| Compound | Symmetry | Case | Functional | Remark | Result |
|---|---|---|---|---|---|
| rhombohedral SnLa₃O₆(0001) surface | R3̄, no. 148 | from the bulk band edges | ML-r2SCAN | - | ionization potential 3.85 eV |
| triclinic Si₁₅GeH₆₄(11̄0) surface | P1, no. 1 | - | ML-r2SCAN+rVV10 | - | surface energy 0.07 J/m² |
| NbSi₂ in contact with ZnO(0001) | - | - | ML-r2SCAN with HSE06 band edges | this method failed a lab check | electron barrier -0.67 eV |
| Cmcm Sr2Ta2O7(010) on Pm-3m Mg3NF3(100) | - | - | ML-r2SCAN+rVV10 with HSE06 band edges | - | valence offset (film less substrate) -2.17 eV |
| amorphous Ge₂₇Te₉Se₆₄ (at.%) | - | - | ML-r2SCAN+rVV10 | a learned potential made the glass | density 4.28 g/cm³ |
| amorphous Sr41Y37Si22 oxide | - | - | ML-HSE06 | a learned potential made the glass | estimated gap with tail states 4.84 eV |
| single-layer MoTe₂/VSe₂ | - | - | ML-r2SCAN+rVV10 | - | unrelaxed work of separation 0.34 J/m² |
| RbLaS₂(0001) covered by CuInTe₂(001) | - | - | ML-r2SCAN+rVV10 | this method failed a lab check | work of separation 0.24 J/m² |
| amorphous Zn82W9Ge9 oxide | - | - | ML-r2SCAN | a learned potential made the glass | static dielectric constant 13.3 |
| rhombohedral Be₂BiKBr₈ | R3̄, no. 148 | - | ML-r2SCAN+rVV10 | - | hole mass 5.5 m_e |
| Sb(0001) on BaO(110) (rock salt structure) | - | - | ML-r2SCAN+rVV10 | this method failed a lab check | work of separation 0.78 J/m² |
| cubic InAgLa₂(110) surface | Fm3̄m, no. 225 | - | ML-RPBE | - | adsorption energy of H by RPBE -0.61 eV |
| amorphous (SrO)₀.₅₉₄(Y₂O₃)₀.₁₉₄(Ta₂O₅)₀.₀₉₇(SiO₂)₀.₁₁₆ | - | - | ML-r2SCAN | a learned potential made the glass | estimated gap with tail states 3.88 eV |
| tetragonal Ga₂Os₅Si₆ | I4₁22, no. 98 | neutral silicon vacancy, Si-rich | ML-r2SCAN+rVV10 | - | defect formation energy 2.40 eV |
| monoclinic FeRhO₆S | C2, no. 5 | - | ML-r2SCAN+U | - | mean electron mass 5.6 electron masses |
| hexagonal GaPt₄SiN₂ | P6̄m2, no. 187 | - | ML-r2SCAN | - | bulk modulus 225 GPa |
| hexagonal Ni₇B₃(101̄3) surface | P6₃mc, no. 186 | - | ML-r2SCAN+rVV10 | - | work function 4.94 eV |
| LiBiO2 | Pnna | (101) surface | ML-r2SCAN+rVV10 | - | ionization potential 4.92 eV |
| tetragonal Mg₄Fe₂Th(100) surface | P4₂/mnm, no. 136 | - | ML-r2SCAN | - | surface energy 1.03 J/m² |
| single-layer ZrSe₂/Au(110) | - | - | ML-r2SCAN+rVV10 | - | unrelaxed work of separation 0.82 J/m² |
| amorphous (SiO₂)₀.₈₄₄(Y₂O₃)₀.₁₀₄(P₂O₅)₀.₀₅₂ | - | - | ML-r2SCAN | a learned potential made the glass | static dielectric constant 5.72 |
| AlB₂(101̄2)/WSe₂(0001) interface | - | - | ML-r2SCAN+rVV10 with HSE06 band edges | this method failed a lab check | electron barrier 0.55 eV |
| InGaAs (In content 37.5%)/In₀.₉₃₇₅Ga₀.₀₆₂₅As₀.₈₁₂₅P₀.₁₈₇₅ heterojunction, strained to InP (001) | - | - | ML-HSE06 + SOC | this method failed a lab check | electron barrier from the first layer into the second -0.09 eV |
| triclinic Mg₂Ni₄P₂PdAu₈ | P1, no. 1 | nickel–palladium anti-site defect pair, charge: 0 | ML-r2SCAN | - | energy to exchange two nearby atoms -0.03 eV |